Approximate values from a learned model for materials that may not exist (not simulated directly):

With ML-r2SCAN with HSE06 band edges, we obtain for O on N's site in Ba3NF3 (P21/m) (remark: further charges may be stable) a (+/0) donor level above the valence band of 2.20 eV. Calculations on NaAlGeTe4 (I222, no. 23) with ML-r2SCAN+rVV10 yield a shear modulus of elasticity of 9.1 GPa. With ML-DFT-r2SCAN, we obtain for ZnZrN2 (P3m1, no. 156) (temperature: 300) a direction-averaged phonon thermal conductivity of the isotopically pure crystal at 300 K from the Boltzmann transport equation with r2SCAN of 8.3 W m⁻¹ K⁻¹. Calculations on a (3 1 2)-oriented surface of Na2AlBO4 (I-4, no. 82) (from the bulk band edges) with ML-DFT-HSE06 yield an E_vac − E_VBM of 6.62 eV. Calculations on C17H20O3 (P-1, no. 2) with ML-G0W0 with spin-orbit coupling yield an estimated band gap of 5.60 eV. Calculations on a film of CrSi on Si (111) with ML-DFT-r2SCAN yield an interfacial energy of 1.40 J/m². Calculations on Ba8NpU7O40 (R-3m, no. 166) with ML-DFT-r2SCAN yield a conduction-band effective mass of 43 m_e. With ML-DFT-r2SCAN, we obtain for a (01-15)-oriented surface of InAs2Se2 (R-3m, no. 166) a ΔE_F* (r2SCAN) of -0.35 eV. Calculations on a-Nb2O5-Al2O3 (molar ratio 84:16) with ML-r2SCAN with HSE06's shift (remark: a learned potential made the glass; this method failed a lab check) yield an estimated Tauc gap energy E_T of 4.21 eV. With ML-DFT-r2SCAN, we obtain for amorphous Co72Fe16P12 alloy (remark: a learned potential made the glass) a dens. of 8.22 g/cm3. With ML-r2SCAN+rVV10, we obtain for a-Si0.8La0.16Bi0.04O1.41N0.33 (remark: a learned potential made the glass) a Young's modulus (Y) of 88 GPa. Calculations on Cs migration by the interstitial mechanism in Cs2KBi (P63/mmc) (charge: 3, path: the easiest) with ML-HSE06 on a learned potential's paths yield an E_mig of 0.18 eV.